| Compound | Symmetry | System | Theory | Remark | Result |
|---|---|---|---|---|---|
| Pr3SiSeSN3 | P21/m | - | ML-hybrid DFT (HSE06) | 4f levels left out | predicted electronic band gap 2.37 eV |
| orthorhombic ZnIn2SnP4 | Pmn21, orthorhombic | neutral v_{In}, at the In-rich extreme | ML-r²SCAN+rVV10 | - | ΔEf 4.06 eV |
| orthorhombic Sc3CSb | Cmmm, orthorhombic | (010) facet | ML-DFT (r2SCAN) | - | work function Φ 4.15 eV |
| WSrInSbO6 | F-43m | - | ML-hybrid DFT (HSE06) | - | predicted electronic band gap 1.44 eV |
| monoclinic MgTlAs | P21/m, monoclinic | - | ML-DFT (r2SCAN) | - | bulk modulus B 28.3 GPa |
| NiV3Cl6 | R-3 | (01-18) surface | ML-DFT (r2SCAN) | - | surface energy γ 0.29 J/m² |
| tetragonal Ba2IrAsC | P4/mmm, tetragonal | - | ML-DFT (r2SCAN) | - | predicted electronic band gap 0.00 eV |
| cubic Sr3Cd5In2O11 | F-43m, cubic | - | ML-hybrid DFT (HSE06) | - | high-frequency dielectric constant ε∞ 3.98 |